Surrogate-model predictions

Within ML-predicted r2SCAN+rVV10, Bi2TeO6(010) (Cmce) on SrTiO3(100) (Pm-3m) is found to have a work of separation of 1.64 J/m2.
Pm-3m LaSn3(100) on P4/nmm SnO(001) was studied in ML-predicted r2SCAN+rVV10 (remark: this method failed a lab check: work of separation), where its work of separation equals 0.73 J/m2.
Within ML-predicted r2SCAN+rVV10, Hf2Si(101) (I4/mcm) on 4H SiC(11-20) (remark: this method failed a lab check: work of separation) is found to have a work of separation of 3.32 J/m2.
YMg(110) (Pm-3m) on CdTe(110) (F-43m) was studied in ML-predicted r2SCAN+rVV10 (remark: this method failed a lab check: work of separation), where its work of separation equals 1.49 J/m2.
R-3m GeSb2Te4(0001) on R-3m RbLaS2(0001) was studied in ML-predicted r2SCAN+rVV10, where its work of separation equals 0.25 J/m2.
YPd3(110) (Pm-3m) on Tb(10-10) (P63/mmc) was studied in ML-predicted r2SCAN+rVV10, where its work of separation equals 3.63 J/m2.
ZrB2(10-11) (P6/mmm) on BaAu2P4(001) (Fddd) was studied in ML-predicted r2SCAN+rVV10 (remark: this method failed a lab check: work of separation), where its work of separation equals 2.26 J/m2.
Within ML-predicted r2SCAN+rVV10, NbC(100) (Fm-3m) on Ta2GaC(0001) (P63/mmc) is found to have a work of separation of 4.19 J/m2.
Within ML-predicted r2SCAN+rVV10, Im-3m V(100) on Pm-3m ScPt3(110) is found to have a work of separation of 5.36 J/m2.
Within ML-predicted r2SCAN+rVV10, CsN3(100) (I4/mcm) on TlInS2(0001) (P63/mmc) is found to have a work of separation of 0.26 J/m2.
Pm-3n Mo3Ga(110) on Fm-3m ThN(100) was studied in ML-predicted r2SCAN+rVV10, where its work of separation equals 3.13 J/m2.
Pm-3m KZnF3(110) on I-42d ZnSnP2(110) was studied in ML-predicted r2SCAN+rVV10, where its work of separation equals 0.82 J/m2.
Within ML-predicted r2SCAN+rVV10, an Al(001) coating on OsB2(110) (remark: this method has passed no lab check, and failed one on pairs that react) is found to have a work of separation of 2.81 J/m2.
Within ML-predicted r2SCAN+rVV10, P-31m Ta2N(0001) on P63/mmc Ti2GaC(0001) is found to have a work of separation of 6.31 J/m2.
Within ML-predicted r2SCAN+rVV10, Sn(101) (I41/amd) on AgGaTe2(110) (I-42d) (remark: this method failed a lab check: work of separation) is found to have a work of separation of 0.6 J/m2.
Fd-3m LiGa(110) on Fm-3m ThSe(100) was studied in ML-predicted r2SCAN+rVV10, where its work of separation equals 1.16 J/m2.